Estimates from a network trained on simulations (not calculations).

SrMnO₂ [P4/mmm, No. 123] | ML-r2SCAN+U shifted to the HSE06 gap | Abbe's number 23.3
Tl₂(C₂H₂O₄)(C₂O₄) [P2₁/c, No. 14] | ML-r2SCAN+rVV10 shifted to the HSE06 gap | Abbe's number 28.4
CsMnC₂O₆ [C2/c, No. 15] | ML-r2SCAN+U shifted to the HSE06 gap | Abbe's number 11.3
Sr2Lu2Si9O23 [P-1] | ML-r2SCAN shifted to the HSE06 gap | Abbe's number 75
RbCsZrCl6 [P-31c] | ML-r2SCAN+rVV10 shifted to the HSE06 gap | Abbe's number 30.8
KPb₂Br₅ [I4/mcm, No. 140] | ML-r2SCAN+rVV10 shifted to the HSE06 gap | Abbe's number 16.1
K₆MgBe₃Br₁₀Cl₄ [P1, No. 1] | ML-r2SCAN+rVV10 shifted to the HSE06 gap | Abbe's number 41.3
Sr₂AcAuO₆ [Fm3̄m, No. 225] | ML-r2SCAN shifted to the HSE06 gap | Abbe's number 16.8
K₁₆NaLi₇B₈N₁₆ [P3, No. 143] | ML-r2SCAN shifted to the HSE06 gap | Abbe's number 22.4
KNa₂B₂H₉ [R3̄m, No. 166] | ML-r2SCAN shifted to the HSE06 gap | Abbe's number 46.9
Ba₂CuMgBi₂Br₁₄ [P1̄, No. 2] | ML-r2SCAN shifted to the HSE06 gap | Abbe's number 11.9
KNaZrI₆ [P3̄1c, No. 163] | ML-r2SCAN+rVV10 shifted to the HSE06 gap | Abbe's number 7.1